Machine-learning estimates for real and hypothetical materials (not simulated directly).

According to ML-r2SCAN meta-GGA, Ga2 Mo1 V5 Y2 (space group P4/mbm) has a reflectivity (633 nm) of 54.6 %.
At the ML-r2SCAN meta-GGA level, Ga6 In1 Zn1 (space group Pmm2) shows a reflectivity (633 nm) of 79.5 %.
According to ML-r2SCAN meta-GGA, Ge3 La1 Zn4 (space group P4/mmm) has a reflectivity (633 nm) of 58.5 %.
According to ML-r2SCAN meta-GGA, Al1 Pd1 Yb1 (space group Pnma) has a reflectivity (633 nm) of 61.8 %.
At the ML-r2SCAN meta-GGA level, Sn1 Y1 (space group I41/amd) shows a reflectivity (633 nm) of 48.3 %.
According to ML-r2SCAN meta-GGA, La2 Ni1 Rh2 (space group Cmce) has a reflectivity (633 nm) of 55.8 %.
According to ML-r2SCAN meta-GGA, Au1 C6 Ta5 (space group C2/m) has a reflectivity (633 nm) of 53.0 %.
According to ML-r2SCAN meta-GGA, As4 Rh3 Sc2 Zn1 (space group P-4m2) has a reflectivity (633 nm) of 46.4 %.
At the ML-r2SCAN meta-GGA level, Sc4AlZnGaIr (space group R-3m) shows a reflectivity (633 nm) of 51.5 %.
At the ML-r2SCAN meta-GGA level, Ni4 Pt1 Sc2 Zn1 (space group R-3m) shows a reflectivity (633 nm) of 57.9 %.
At the ML-r2SCAN meta-GGA level, Zr2CPb MAX phase shows a reflectivity (633 nm) of 50.7 %.
According to ML-r2SCAN meta-GGA, Au2 Sn4 Y3 (space group C2/m) has a reflectivity (633 nm) of 52.8 %.
According to ML-r2SCAN meta-GGA, Co1 Pt1 Ta1 Zn1 (space group F-43m) has a reflectivity (633 nm) of 51.3 %.
According to ML-r2SCAN meta-GGA, Ca3 O6 Rh1 Zn1 (space group R-3c) has a reflectivity (633 nm) of 11.7 %.
According to ML-r2SCAN meta-GGA, Ba1 La2 Ni2 (space group Cmmm) has a reflectivity (633 nm) of 54.9 %.
At the ML-r2SCAN meta-GGA level, Ca1 Cu3 Ni1 (space group I-4m2) shows a reflectivity (633 nm) of 61.1 %.
At the ML-r2SCAN meta-GGA level, O6 Sc1 Se1 Sr2 (space group R-3) shows a reflectivity (633 nm) of 10.6 %.
At the ML-r2SCAN meta-GGA level, Bi1 In8 Sc3 (space group P3m1) shows a reflectivity (633 nm) of 63.3 %.
According to ML-r2SCAN meta-GGA, Fe5 La2 O1 Pd4 Zn4 (space group R32) has a reflectivity (633 nm) of 56.0 %.
According to ML-r2SCAN+rVV10, Bi14 Ni3 Pd7 S15 (space group P4mm) has a reflectivity (633 nm) of 48.4 %.
At the ML-r2SCAN meta-GGA level, Ni6Pt24PbBi (space group P21/m) shows a reflectivity (633 nm) of 68.5 %.
According to ML-r2SCAN meta-GGA, Fe1 O36 Zn35 (space group P-3m1) has a reflectivity (633 nm) of 18.0 %.
At the ML-r2SCAN meta-GGA level, Nb2 Ru1 Ta3 (space group Imma) shows a reflectivity (633 nm) of 60.3 %.
At the ML-r2SCAN meta-GGA level, Ca5 Mg1 Mo4 (space group P-3m1) shows a reflectivity (633 nm) of 55.0 %.
According to ML-r2SCAN meta-GGA, Ba1 Na1 S1 (space group I4/mmm) has a reflectivity (633 nm) of 13.7 %.
At the ML-r2SCAN meta-GGA level, Ca2 La1 Rh1 (space group P4/mmm) shows a reflectivity (633 nm) of 54.3 %.
According to ML-r2SCAN meta-GGA, Ag2 Cu3 Sn2 (space group P-3m1) has a reflectivity (633 nm) of 68.0 %.
According to ML-r2SCAN meta-GGA, Ag1 Ba1 Pt1 Sn2 (space group P4/nmm) has a reflectivity (633 nm) of 59.8 %.
At the ML-r2SCAN meta-GGA level, Au2 O1 Sc6 V1 (space group Fm-3m) shows a reflectivity (633 nm) of 48.9 %.
According to ML-r2SCAN meta-GGA, Pb1 Se2 Ti1 (space group R-3m) has a reflectivity (633 nm) of 45.1 %.
According to ML-r2SCAN meta-GGA, In1 La1 Ni2 Pd1 (space group I-4m2) has a reflectivity (633 nm) of 58.6 %.
At the ML-r2SCAN meta-GGA level, O3CuPd3Ge2 (space group Cmmm) shows a reflectivity (633 nm) of 42.8 %.